Estimates for ideal, clean interfaces

* rhombohedral Pt3Te4(0001)/hexagonal CaAgP(0001): ML-predicted r2SCAN+rVV10 (remark: this method failed a lab check: work of separation) work of separation 0.79 J/m²
* cubic YIr2(111)/tetragonal NbGa3(001): ML-predicted r2SCAN+rVV10 work of separation 3.45 J/m²
* hexagonal MoP(10-10)/rhombohedral RbDyS2(10-11): ML-predicted r2SCAN+rVV10 (remark: this method failed a lab check: work of separation) work of separation 0.66 J/m²
* cubic LaMg2(100)/tetragonal WB(112): ML-predicted r2SCAN+rVV10 work of separation 2.86 J/m²
* P63/mmc RhTe(10-10) on Fm-3m HfN(100): ML-predicted r2SCAN+rVV10 work of separation 1.55 J/m²
* orthorhombic FeB(110)/hexagonal V2AlC(0001): ML-predicted r2SCAN+rVV10 work of separation 4.56 J/m²
* hexagonal Hf5Si3(0001)/cubic CoSi2(111): ML-predicted r2SCAN+rVV10 work of separation 3.81 J/m²
* TiSi2(010) [Cmcm]/cubic Mo3Si(110): ML-predicted r2SCAN+rVV10 work of separation 4.74 J/m²
* cubic SrS(100)/rhombohedral KNdTe2(10-11): ML-predicted r2SCAN+rVV10 work of separation 0.32 J/m²
* monoclinic TaS3(10-1)/cubic LaSn3(110): ML-predicted r2SCAN+rVV10 work of separation 0.91 J/m²
* P4132 Mo3Al2C(110) on Pmc21 ScAlN2(110) [wurtzite (10-10)]: ML-predicted r2SCAN+rVV10 (remark: this method failed a lab check: work of separation) work of separation 2.84 J/m²
* P-3m1 Sc2C(0001) on R-3m CdCl2(0001): ML-predicted r2SCAN+rVV10 (remark: this method failed a lab check: work of separation) work of separation 2.42 J/m²
* P213 RhSi(100) on Pm-3m MgAu(110): ML-predicted r2SCAN+rVV10 work of separation 2.2 J/m²
* hexagonal SrAg5(11-21)/rhombohedral Y2C(10-14): ML-predicted r2SCAN+rVV10 work of separation 1.81 J/m²
* orthorhombic Ca3Ti2O7(100)/tetragonal SmSF(001): ML-predicted r2SCAN+rVV10 work of separation 1.02 J/m²
* CuAu(101)/Ti-terminated 312 MAX-type Ti3SiC2(0001): ML-predicted r2SCAN+rVV10 (remark: this method has passed no lab check, and failed one on pairs that react) work of separation 3.99 J/m²
* hexagonal Ta4AlC3(0001)/tetragonal TaRu(101): ML-predicted r2SCAN+rVV10 work of separation 4.84 J/m²
* orthorhombic Cu2SnTe3(101)/hexagonal Sc2O2S(0001): ML-predicted r2SCAN+rVV10 (remark: this method failed a lab check: work of separation) work of separation 0.29 J/m²
* cubic Cu15Si4(100)/orthorhombic TiSi(210): ML-predicted r2SCAN+rVV10 work of separation 2.73 J/m²
* cubic Al(100)/hexagonal Er(10-11): ML-predicted r2SCAN+rVV10 work of separation 2.7 J/m²
* I41/a SrMoO4(001) on I-42m Ag2ZnSnS4(001): ML-predicted r2SCAN+rVV10 work of separation 0.55 J/m²
* P-6m2 GaSe(0001) on R-3m SmSI(0001): ML-predicted r2SCAN+rVV10 work of separation 0.18 J/m²
* cubic NbIr3(110)/tetragonal Hf3Ge(110): ML-predicted r2SCAN+rVV10 work of separation 6.39 J/m²
* cubic Co2MnSi(111)/tetragonal NbAs(103): ML-predicted r2SCAN+rVV10 work of separation 3.28 J/m²